1. CuAlHfS3 in Cmcm: ML-r2SCAN shifted to the HSE06 gap photon energy hν at the 1 per micron onset of direct absorption 1.54 eV
2. LaSbOTe2 in R3: ML-r2SCAN shifted to the HSE06 gap + spin-orbit coupling photon energy hν at the 1 per micron onset of direct absorption 0.82 eV
3. Rh7(VO4)6 in P-1: ML-r2SCAN+U shifted to the HSE06 gap photon energy hν at the 1 per micron onset of direct absorption 1.56 eV
4. lithium hydroxide chloride in P2_1: ML-r2SCAN shifted to the HSE06 gap photon energy hν at the 1 per micron onset of direct absorption 6.98 eV
5. TlCdInCl4F4 in Cm: ML-r2SCAN+rVV10 shifted to the HSE06 gap photon energy hν at the 1 per micron onset of direct absorption 3.43 eV
6. CaHgHf2O8 in Cmmm: ML-r2SCAN shifted to the HSE06 gap photon energy hν at the 1 per micron onset of direct absorption 2.27 eV
7. SrLaBS4 in P21/m: ML-r2SCAN shifted to the HSE06 gap photon energy hν at the 1 per micron onset of direct absorption 3.54 eV
8. LiAs in P21/c: ML-r2SCAN+rVV10 shifted to the HSE06 gap photon energy hν at the 1 per micron onset of direct absorption 1.40 eV
9. Sr4AsPF2 in P2/m: ML-r2SCAN+rVV10 shifted to the HSE06 gap photon energy hν at the 1 per micron onset of direct absorption 2.02 eV
10. C17H19NO3 in P21: ML-r2SCAN+rVV10 shifted to the HSE06 gap photon energy hν at the 1 per micron onset of direct absorption 4.61 eV
11. NiGeO3 in R-3: ML-r2SCAN+U shifted to the HSE06 gap photon energy hν at the 1 per micron onset of direct absorption 5.10 eV
12. Ba2LiInO4 in P4/mmm: ML-r2SCAN shifted to the HSE06 gap photon energy hν at the 1 per micron onset of direct absorption 3.88 eV
13. LaYMn6In2Te2O10 in P-1: ML-r2SCAN+rVV10 shifted to the HSE06 gap photon energy hν at the 1 per micron onset of direct absorption 2.24 eV
14. Bi2O2(TeO3) in C2: ML-r2SCAN+rVV10 shifted to the HSE06 gap photon energy hν at the 1 per micron onset of direct absorption 3.59 eV
15. NaLiMgS2 in P3m1: ML-r2SCAN+rVV10 shifted to the HSE06 gap photon energy hν at the 1 per micron onset of direct absorption 4.19 eV
16. Ag5AuO4 in I41/a: ML-r2SCAN shifted to the HSE06 gap photon energy hν at the 1 per micron onset of direct absorption 1.93 eV
17. CoNbO4 in P2/c: ML-r2SCAN+U shifted to the HSE06 gap photon energy hν at the 1 per micron onset of direct absorption 3.33 eV
18. Ca3Zr2S7 in I4/mmm: ML-r2SCAN+rVV10 shifted to the HSE06 gap photon energy hν at the 1 per micron onset of direct absorption 2.00 eV
19. Li3CrI6 in R3m: ML-r2SCAN+rVV10 shifted to the HSE06 gap photon energy hν at the 1 per micron onset of direct absorption 2.05 eV
20. yttrium molybdate in P-42_1m: ML-r2SCAN shifted to the HSE06 gap photon energy hν at the 1 per micron onset of direct absorption 5.25 eV
21. Na5CrCl8 in Cmmm: ML-r2SCAN+U+rVV10 shifted to the HSE06 gap photon energy hν at the 1 per micron onset of direct absorption 4.38 eV
22. V14F26ZnO20S2 in P-1: ML-r2SCAN+rVV10 shifted to the HSE06 gap photon energy hν at the 1 per micron onset of direct absorption 2.34 eV
23. K2NiTiO4 in Pca2_1: ML-r2SCAN+U shifted to the HSE06 gap photon energy hν at the 1 per micron onset of direct absorption 4.45 eV
24. Sm2OS2 in P2_1/c: ML-r2SCAN shifted to the HSE06 gap photon energy hν at the 1 per micron onset of direct absorption 3.71 eV
25. C8H14F2O7 in I4/mcm: ML-r2SCAN+rVV10 shifted to the HSE06 gap photon energy hν at the 1 per micron onset of direct absorption 7.29 eV
26. Sr2Pb2Ti3O10 in Fmm2: ML-r2SCAN shifted to the HSE06 gap photon energy hν at the 1 per micron onset of direct absorption 3.95 eV
27. Zn3RuSe8 in R-3: ML-r2SCAN shifted to the HSE06 gap + spin-orbit coupling photon energy hν at the 1 per micron onset of direct absorption 1.36 eV
28. TeOBr2 in P2_1: ML-r2SCAN+rVV10 shifted to the HSE06 gap photon energy hν at the 1 per micron onset of direct absorption 3.42 eV
29. YBiH6 in Fm-3m: ML-r2SCAN shifted to the HSE06 gap photon energy hν at the 1 per micron onset of direct absorption 2.11 eV
30. Li2FeSn(PO4)2F2 in P-1: ML-r2SCAN+U shifted to the HSE06 gap photon energy hν at the 1 per micron onset of direct absorption 4.55 eV
31. SrTm2Se4 in Pnma: ML-r2SCAN shifted to the HSE06 gap photon energy hν at the 1 per micron onset of direct absorption 3.05 eV
32. Ge30H34 in P-1: ML-r2SCAN+rVV10 shifted to the HSE06 gap photon energy hν at the 1 per micron onset of direct absorption 1.67 eV